Properties predicted by machine learning for possibly hypothetical materials:

| Compound | Symmetry | System | Theory | Remark | Result |
|---|---|---|---|---|---|
| monoclinic K4YPt3O12 | C2/m | - | ML-r²SCAN | without LO-TO splitting | highest phonon wavenumber at q = 0 (without LO–TO splitting) 742 cm^-1 |
| Mg2Sn(110) [Fm-3m] on Ge(100) [Fd-3m] | - | - | ML-r2SCAN+rVV10 | this method failed a lab check | ideal work of separation (W_sep) 1.4 J/m2 |
| monoclinic RhSbSe4 | C2/m | - | ML-r2SCAN+rVV10 | - | E_form -0.4 eV per atom |
| rhombohedral K3Au3Bi2 | R-3m | bismuth vacancy defect, in the growth limit that most favours this defect | ML-r2SCAN with HSE06 band edges | further charges may be stable | formation energy for E_F in the middle of the band gap 1.3 eV |